{"formula": "ZnVO(AsO4)", "sg": "Pnma, No. 62", "case": "H interstitial, in the growth environment that most promotes this defect", "xc": "ML-r²SCAN with HSE06 band edges", "remark": "further charges may be stable", "formation energy (E_F = E_g/2) [eV]": 0.86}
{"formula": "Zr3Pt3Sb4", "sg": "I-43d", "case": "Ir on Pt's site", "xc": "an ML model of the study of a defect (r²SCAN, against HSE06's band edges)", "remark": "further charges may be stable", "E_f(defect) at E_F = (E_V + E_C)/2 for the most favorable chemical potentials [eV]": 0.41}
{"formula": "(NO)(BF4) (nitrosonium tetrafluoroborate)", "sg": "P2_12_12_1, No. 19", "case": "C-for-N substitution, in the growth environment that most promotes this defect", "xc": "ML-r²SCAN with HSE06 band edges", "remark": "further charges may be stable", "formation energy (E_F = E_g/2) [eV]": 2.66}
{"formula": "Ca3BiI3", "sg": "P21/m", "case": "interstitial H", "xc": "an ML model of the study of a defect (r²SCAN+rVV10, against HSE06's band edges, with one trapped carrier's self-interaction removed)", "remark": "further charges may be stable", "E_f(defect) at E_F = (E_V + E_C)/2 for the most favorable chemical potentials [eV]": 1.22}
{"formula": "FeBO3 (iron borate)", "sg": "R-3c, No. 167", "case": "Fe-site vacancy, in the growth environment that most promotes this defect", "xc": "ML-r²SCAN with HSE06 band edges", "remark": "further charges may be stable", "formation energy (E_F = E_g/2) [eV]": 4.00}
{"formula": "CsIn2AsS2", "sg": "I-4m2", "case": "Cs vacancy, in the growth that favours it most", "xc": "ML-r²SCAN+rVV10 with HSE06 band edges", "remark": "further charges may be stable", "formation energy (E_F = E_g/2) [eV]": 0.96}
{"formula": "Al5BO5", "sg": "R3, No. 146", "case": "B-site vacancy, in the growth environment that most promotes this defect", "xc": "ML-r²SCAN with HSE06 band edges", "remark": "further charges may be stable", "formation energy (E_F = E_g/2) [eV]": 3.25}
{"formula": "wurtzite-stannite Cu2MgSiSe4", "case": "Na interstitial", "xc": "an ML model of the study of a defect (r²SCAN, against HSE06's band edges)", "remark": "further charges may be stable", "E_f(defect) at E_F = (E_V + E_C)/2 for the most favorable chemical potentials [eV]": 1.81}
{"formula": "KGdSnO4", "sg": "P-42_1m, No. 113", "case": "K self-interstitial, in the growth environment that most promotes this defect", "xc": "ML-r²SCAN with HSE06 band edges", "remark": "further charges may be stable", "formation energy (E_F = E_g/2) [eV]": 1.35}
{"formula": "Sb2Se3 (antimony selenide)", "sg": "Pnma, No. 62", "case": "Br-for-Se substitution, in the growth environment that most promotes this defect", "xc": "ML-r²SCAN+rVV10 with HSE06 band edges", "remark": "further charges may be stable", "formation energy (E_F = E_g/2) [eV]": 0.24}
{"formula": "Li2MgSi", "sg": "P-43m, No. 215", "case": "antisite Li on the Mg sublattice, in the growth environment that most promotes this defect", "xc": "ML-r²SCAN with HSE06 band edges", "remark": "further charges may be stable", "formation energy (E_F = E_g/2) [eV]": -0.27}
{"formula": "Ba3Nb2O2(PO4)4", "sg": "P-1, No. 2", "case": "C-for-O substitution, in the growth environment that most promotes this defect", "xc": "ML-r²SCAN with HSE06 band edges", "remark": "further charges may be stable", "formation energy (E_F = E_g/2) [eV]": 3.08}
{"formula": "W7MoS16", "sg": "P-6m2", "case": "W on Mo's site, in the growth that favours it most", "xc": "ML-r²SCAN+rVV10 with HSE06 band edges", "remark": "further charges may be stable", "formation energy (E_F = E_g/2) [eV]": -0.08}
{"formula": "orthorhombic barium hydride", "case": "Ba self-interstitial, in the growth environment that most promotes this defect", "xc": "ML-r²SCAN with HSE06 band edges", "remark": "further charges may be stable", "formation energy (E_F = E_g/2) [eV]": 2.35}
{"formula": "PbTiO3 (lead titanate)", "sg": "R-3, No. 148", "case": "N-for-O substitution", "xc": "an ML model of the study of a defect (r²SCAN+rVV10, against HSE06's band edges, with one trapped carrier's self-interaction removed)", "remark": "further charges may be stable", "E_f(defect) at E_F = (E_V + E_C)/2 for the most favorable chemical potentials [eV]": 2.28}
{"formula": "BaNb5Bi5O21", "sg": "Fddd, No. 70", "case": "Pr-for-Bi substitution, in the growth environment that most promotes this defect", "xc": "ML-r²SCAN with HSE06 band edges", "remark": "further charges may be stable", "formation energy (E_F = E_g/2) [eV]": 0.06}
{"formula": "MgZnO2", "sg": "Cm", "case": "Zn on Mg's site, in the growth that favours it most", "xc": "ML-r²SCAN with HSE06 band edges", "remark": "further charges may be stable", "formation energy (E_F = E_g/2) [eV]": -0.10}
{"formula": "Ca3P4O13", "sg": "C2/c", "case": "interstitial Ca, in the growth that favours it most", "xc": "ML-r²SCAN with HSE06 band edges", "remark": "further charges may be stable", "formation energy (E_F = E_g/2) [eV]": 2.85}
{"formula": "Ta2Ni3Se8", "sg": "Pbam, No. 55", "case": "Se-site vacancy, in the growth environment that most promotes this defect", "xc": "ML-r²SCAN with HSE06 band edges", "remark": "further charges may be stable", "formation energy (E_F = E_g/2) [eV]": 1.39}
{"formula": "MgAl2O4 (magnesium aluminate)", "sg": "Fd-3m, No. 227", "case": "Cd interstitial, in the growth environment that most promotes this defect", "xc": "ML-r²SCAN with HSE06 band edges", "remark": "further charges may be stable", "formation energy (E_F = E_g/2) [eV]": 5.36}
{"formula": "LiAlP2S6", "sg": "C2/c, No. 15", "case": "H interstitial, in the growth environment that most promotes this defect", "xc": "ML-r²SCAN with HSE06 band edges", "remark": "further charges may be stable", "formation energy (E_F = E_g/2) [eV]": 1.54}
{"formula": "Ca2GeSb4S10", "sg": "P42/mbc", "case": "Ca vacancy, in the growth that favours it most", "xc": "ML-r²SCAN+rVV10 with HSE06 band edges", "remark": "further charges may be stable", "formation energy (E_F = E_g/2) [eV]": 0.66}
{"formula": "InSiSe3", "sg": "P-31m", "case": "Ba on Se's site, in the growth that favours it most", "xc": "ML-r²SCAN+rVV10 with HSE06 band edges", "remark": "further charges may be stable", "formation energy (E_F = E_g/2) [eV]": 2.82}
{"formula": "EuPO4", "sg": "I41/amd", "case": "Ca on Eu's site, in the growth that favours it most", "xc": "ML-r²SCAN with HSE06 band edges", "remark": "further charges may be stable", "formation energy (E_F = E_g/2) [eV]": 1.02}
{"formula": "Li4UO5", "sg": "I4/m", "case": "N on O's site, in the growth that favours it most", "xc": "ML-r²SCAN with HSE06 band edges", "remark": "further charges may be stable", "formation energy (E_F = E_g/2) [eV]": 3.06}
{"formula": "Fr7CsZn4O8", "sg": "Amm2, No. 38", "case": "Li-for-Zn substitution", "xc": "an ML model of the study of a defect (r²SCAN+rVV10, against HSE06's band edges, with one trapped carrier's self-interaction removed)", "remark": "further charges may be stable", "E_f(defect) at E_F = (E_V + E_C)/2 for the most favorable chemical potentials [eV]": 0.45}
{"formula": "BaTaO2Cl", "sg": "Cmcm, No. 63", "case": "antisite O on the Cl sublattice, in the growth environment that most promotes this defect", "xc": "ML-r²SCAN with HSE06 band edges", "remark": "further charges may be stable", "formation energy (E_F = E_g/2) [eV]": 1.30}
{"formula": "Na4MgWO6", "sg": "C2/c, No. 15", "case": "Na self-interstitial, in the growth environment that most promotes this defect", "xc": "ML-r²SCAN with HSE06 band edges", "remark": "further charges may be stable", "formation energy (E_F = E_g/2) [eV]": 0.48}
{"formula": "Na6CdCl8", "sg": "Fm-3m, No. 225", "case": "Li-for-Cd substitution, in the growth environment that most promotes this defect", "xc": "ML-r²SCAN with HSE06 band edges", "remark": "further charges may be stable", "formation energy (E_F = E_g/2) [eV]": 0.52}
{"formula": "RaCa6Ti2In2O14", "sg": "P-1, No. 2", "case": "O-site vacancy, in the growth environment that most promotes this defect", "xc": "ML-r²SCAN with HSE06 band edges", "remark": "further charges may be stable", "formation energy (E_F = E_g/2) [eV]": 0.81}
{"formula": "BaZr2F10", "sg": "C2/c, No. 15", "case": "Al-for-Zr substitution, in the growth environment that most promotes this defect", "xc": "ML-r²SCAN with HSE06 band edges", "remark": "further charges may be stable", "formation energy (E_F = E_g/2) [eV]": 0.48}
{"formula": "P2S7", "sg": "P2_1/c, No. 14", "case": "N-for-S substitution, in the growth environment that most promotes this defect", "xc": "ML-r²SCAN+rVV10 with HSE06 band edges", "remark": "further charges may be stable", "formation energy (E_F = E_g/2) [eV]": 1.82}